Machine-learning estimates, not calculations

orthorhombic CaAg (111) on top of orthorhombic YGe (010) by surrogate r2SCAN+rVV10 -> ideal work of separation 1.6 J/m2
hexagonal Nb2AlC (0001) on top of cubic actinium dihydride (111) by surrogate r2SCAN+rVV10 -> ideal work of separation 2.3 J/m2
tetragonal BaNb7O9 (001) on top of tetragonal Ca2ZnN2 (001) by surrogate r2SCAN+rVV10 (remark: this method failed a lab check: work of separation) -> ideal work of separation 1.3 J/m2
P63/mmc Be(0001) on P3121 AlPO4(0001) by surrogate r2SCAN+rVV10 (remark: this method failed a lab check: work of separation) -> ideal work of separation 0.9 J/m2
hexagonal rhenium (0001) on top of cubic praseodymium hexaboride (111) by surrogate r2SCAN+rVV10 -> ideal work of separation 3.4 J/m2
hexagonal AuSn (0001) on top of cubic LaCd (110) by surrogate r2SCAN+rVV10 -> ideal work of separation 2.4 J/m2
β′-TaRu (101) on top of orthorhombic Ir2Si (100) by surrogate r2SCAN+rVV10 -> ideal work of separation 5.1 J/m2
I4/mmm SrGa4(112) on Fm-3m Co2FeGa(100) by surrogate r2SCAN+rVV10 -> ideal work of separation 2.9 J/m2
Cmce CoGe2(110) on F-43m InAs(110) by surrogate r2SCAN+rVV10 (remark: this method failed a lab check: work of separation) -> ideal work of separation 1.5 J/m2
antiperovskite Ti3InN (100) on top of cubic copper(I) iodide (110) by surrogate r2SCAN+rVV10 (remark: this method failed a lab check: work of separation) -> ideal work of separation 1.4 J/m2
cubic Ca3SnO (100) on top of monoclinic scandium disilicate (010) by surrogate r2SCAN+rVV10 -> ideal work of separation 1.4 J/m2
tetragonal iron platinum (001) on top of cubic boron arsenide (110) by surrogate r2SCAN+rVV10 (remark: this method failed a lab check: work of separation) -> ideal work of separation 3.3 J/m2
cubic lanthanum dihydride (110) on top of tetragonal zinc fluoride (110) by surrogate r2SCAN+rVV10 (remark: this method failed a lab check: work of separation) -> ideal work of separation 1.8 J/m2
cubic HfRu (110) on top of tetragonal zinc tin phosphide (110) by surrogate r2SCAN+rVV10 (remark: this method failed a lab check: work of separation) -> ideal work of separation 2.8 J/m2
Cmce BaSiN2(010) on Pm-3m SrTiO3(110) by surrogate r2SCAN+rVV10 -> ideal work of separation 0.6 J/m2
I4/mcm Pt3Ge(112) on Pnma YScO3(001) by surrogate r2SCAN+rVV10 (remark: this method failed a lab check: work of separation) -> ideal work of separation 2 J/m2
hexagonal technetium (0001) on top of trigonal lithium hexafluorozirconate (10-10) by surrogate r2SCAN+rVV10 (remark: this method failed a lab check: work of separation) -> ideal work of separation 0.5 J/m2
Sr(001) on Pb-ended PbTiO3(100) (tetragonal perovskite structure) by surrogate r2SCAN+rVV10 (remark: this method failed a lab check: a work of adhesion's change between two substrates) -> ideal work of separation 1 J/m2
hexagonal Hf5Ge3 (10-10) on top of orthorhombic beryllium silicon nitride (010) by surrogate r2SCAN+rVV10 (remark: this method failed a lab check: work of separation) -> ideal work of separation 2.8 J/m2
R-3m CaCN2(01-12) on I-42d ZnSnP2(100) by surrogate r2SCAN+rVV10 -> ideal work of separation 0.3 J/m2
hexagonal AuSn (10-11) on top of cubic YMg (110) by surrogate r2SCAN+rVV10 -> ideal work of separation 2.4 J/m2
P63/mmc MnSb(10-11) on P63/mcm Sc5Si3(0001) by surrogate r2SCAN+rVV10 -> ideal work of separation 2.5 J/m2
B2 HoMg (110) on top of cubic Ba3SnO (110) by surrogate r2SCAN+rVV10 -> ideal work of separation 0.9 J/m2
Li(110) on Pb-ended PbTiO3(100) (tetragonal perovskite structure) by surrogate r2SCAN+rVV10 (remark: this method failed a lab check: a work of adhesion's change between two substrates) -> ideal work of separation 1 J/m2